Output of a DFT surrogate for possibly hypothetical materials

Q: What does ML-HSE06 + SOC give for Cd$_{0.5}$Mg$_{0.5}$S$_{0.5}$Se$_{0.5}$/Zn$_{0.5625}$Cd$_{0.3125}$Mg$_{0.125}$Se, strained to InP (001) (remark: this method failed a lab check)?
A: The barrier height for holes going from Cd$_{0.5}$Mg$_{0.5}$S$_{0.5}$Se$_{0.5}$ to Zn$_{0.5625}$Cd$_{0.3125}$Mg$_{0.125}$Se is -0.55 eV.

Q: What does ML-RPBE give for a Rh$_{3}$Sn$_{2}$(100) slab (Cmcm, #63)?
A: The RPBE E$_{ad}$(OH) is 0.41 eV.

Q: What does ML-r2SCAN+rVV10 give for Ag(111)/Ca-terminated CaZrO$_{3}$(010) (remark: this method failed a lab check)?
A: The separation work is 0.78 J m-2.

Q: What does ML-DFT (PBEsol) give for a niobium(IV) oxide(101) slab (C2, #5)?
A: The γ$_{surf}$ is 1.10 J m-2.

Q: What does ML-r2SCAN+rVV10 give for amorphous 67In$_{2}$O$_{3}$·33La$_{2}$O$_{3}$ (remark: a learned potential made the glass)?
A: The volumetric mass density is 6.59 g/cc.

Q: What does ML-r2SCAN+rVV10 and HSE06 give for Cs3Rb3CoS4 (P2/c)?
A: The static relative permittivity is 8.0.

Task: estimate the ML-HSE06 + SOC result for Si/AlAs0.5625P0.4375 on Si0.9375Sn0.0625(001) (remark: this method failed a lab check).
Answer: barrier height for holes going from Si to AlAs$_{0.5625}$P$_{0.4375}$ 0.44 eV

Q: What does ML-r2SCAN+rVV10 give for Bi$_{4}$PdPt (R3c, #161) (remark: without LO-TO splitting)?
A: The maximum zone-center phonon frequency (no LO-TO splitting) is 151 cm⁻¹.

Task: estimate the ML-r2SCAN meta-GGA result for Y$_{6}$Al$_{2}$SiS$_{14}$ (P3, #143) (remark: without LO-TO splitting).
Answer: maximum zone-center phonon frequency (no LO-TO splitting) 556 cm⁻¹

Q: What does an ML model of a dielectric-dependent hybrid + SOC give for BiGaO$_{3}$/LaAlO$_{3}$, strained to NdGaO$_{3}$ (001) (remark: this method failed a lab check)?
A: The barrier height for electrons going from BiGaO$_{3}$ to LaAlO$_{3}$ is 1.29 eV.

Q: What does an ML model of a learned potential give for amorphous 90.1SiO$_{2}$·7.7Sc$_{2}$O$_{3}$·2.2Y$_{2}$O$_{3}$?
A: The volumetric mass density is 2.43 g/cc.

Task: estimate the ML-r2SCAN with HSE06 band edges result for Zr on Ga's site in GaAl2As3 (Cc) (remark: further charges may be stable).
Answer: acceptor level (0/-) above E$_{v}$ 1.89 eV

Q: What does ML-HSE06 + SOC give for Ga$_{0.5625}$In$_{0.4375}$As/Cd$_{0.8125}$Hg$_{0.1875}$S, strained to InP (001) (remark: this method failed a lab check)?
A: The barrier height for holes going from In$_{0.4375}$Ga$_{0.5625}$As to Hg$_{0.1875}$Cd$_{0.8125}$S is 1.16 eV.

Q: What does ML-r2SCAN+rVV10 with HSE06 band edges give for P63/mmc Pt2Si3(10-10) on Fm-3m Mg2Sn(111) (remark: this method failed a lab check)?
A: The electron barrier height is 0.13 eV.

Task: estimate the ML-r2SCAN meta-GGA result for Br dissolved in Ti at 450 K.
Answer: Gibbs energy of GB segregation -0.56 eV

Q: What does ML-HSE06 + SOC give for Al$_{0.3125}$In$_{0.6875}$As/In$_{0.75}$Al$_{0.25}$As$_{0.875}$Sb$_{0.125}$, strained to GaSb (001) (remark: this method failed a lab check)?
A: The barrier height for electrons going from In$_{0.6875}$Al$_{0.3125}$As to In$_{0.75}$Al$_{0.25}$As$_{0.875}$Sb$_{0.125}$ is -0.07 eV.

Task: estimate the ML-r2SCAN meta-GGA result for a neutral aluminum vacancy (VAl) in Al$_{3}$O$_{3}$N (R$\bar{3}$m, #166) (Al-rich).
Answer: formation energy 9.34 eV

Task: estimate the ML-r2SCAN meta-GGA result for the (0001) surface of HoLuPt6Ni2Co2 (P6/mmm).
Answer: vacuum work function 4.46 eV

Task: estimate the ML-r2SCAN meta-GGA result for LaTe on AlGaAs$_{2}$(001).
Answer: specific interfacial energy 0.17 J m-2

Task: estimate the ML-r2SCAN+rVV10 result for Rh(001)/YAlO$_{3}$(001) (remark: this method failed a lab check).
Answer: separation work 1.85 J m-2

Task: estimate the ML-DFT (PBEsol) result for BaY9Cu9Po6Ge7 (Cmce).
Answer: ρ(300 K) 66 micro-ohm cm

Q: What does ML-r2SCAN meta-GGA give for the (110) surface of Ta2O5 (C2/c)?
A: The E$_{vac}$ − E$_{VBM}$ is 7.28 eV.

Task: estimate the ML-r2SCAN+rVV10 result for bilayer VIrPt4 (remark: this method failed a lab check).
Answer: work of adhesion (W$_{ad}$) 0.452 J m-2

Task: estimate the ML-HSE06 hybrid DFT result for a GeSmAgS$_{3}$(101) slab (Pnma, #62) (from the bulk band edges) (remark: 4f levels left out).
Answer: E$_{vac}$ − E$_{VBM}$ 5.80 eV

Task: estimate the ML-r2SCAN meta-GGA result for a Mg$_{3}$TaIr$_{4}$(112) slab (P4/mmm, #123).
Answer: γ$_{surf}$ 2.28 J m-2

Task: estimate the ML-r2SCAN+rVV10 with HSE06 band edges result for cubic CsBr(110) grown on tetragonal RbAlF$_{4}$(001).
Answer: barrier height for holes going from CsBr to RbAlF$_{4}$ 2.51 eV

Task: estimate the ML model of a dielectric-dependent hybrid + SOC result for PbZrO3/LaScO3 on NdGaO3(001) (remark: this method failed a lab check).
Answer: barrier height for holes going from PbZrO$_{3}$ to LaScO$_{3}$ 0.87 eV

Q: What does ML-r2SCAN meta-GGA give for a neutral Se vacancy in PbHoCuSe3 (Pnma) (Se-rich)?
A: The formation energy is 2.99 eV.

Q: What does ML-r2SCAN+rVV10 with HSE06 band edges give for Ga(010)/Nb$_{2}$O$_{5}$(100)?
A: The electron barrier height is 0.27 eV.

Q: What does ML-r2SCAN+rVV10 give for two-layer BiAgP$_{2}$S$_{6}$ (remark: this method failed a lab check)?
A: The work of adhesion (W$_{ad}$) is 0.260 J m-2.

Q: What does ML-r2SCAN meta-GGA give for Nb$_{6}$O (C2/m, #12)?
A: The bulk modulus B is 197 GPa.

Q: What does ML-r2SCAN meta-GGA give for YAu$_{9}$Sn$_{2}$ (I$\bar{4}$2d, #122)?
A: The modulus of rigidity is 18.9 GPa.